Surrogate-model predictions

ML-predicted r2SCAN+rVV10 predicts that a TiN(100) (Fm-3m)/PdCu3(100) (Pm-3m) junction has a work per unit area to separate the interface into two free surfaces of 1.96 J/m².
ML-predicted r2SCAN+rVV10 predicts that an YIr2(111) (Fd-3m)/MnO2(101) (P4_2/mnm) junction (remark: this method failed a lab check: work of separation) has a work per unit area to separate the interface into two free surfaces of 3.74 J/m².